{"formula": "boron arsenate (BAsO4)", "sg": "No. 152", "case": "F substitutional on O", "xc": "ML-HSE06 hybrid DFT", "remark": "further charges may be stable", "trap level Et − Ev (0/-) [eV]": 3.8}
{"formula": "a-Si-Pb-Zn-O (cation ratio Si:Pb:Zn = 53:43:4)", "xc": "ML-r²SCAN with HSE06's shift", "remark": "a learned potential made the glass; this method failed a lab check", "predicted Tauc gap energy ET [eV]": 4.0}
{"formula": "amorphous Sb40Si5Te36Se19", "xc": "ML-r²SCAN+rVV10", "remark": "a learned potential made the glass", "density (d) [g/cm^3]": 5.4}
{"formula": "Ti5TaCo4", "sg": "P42/mbc", "xc": "ML-r2SCAN meta-GGA", "predicted band gap [eV]": 0.0}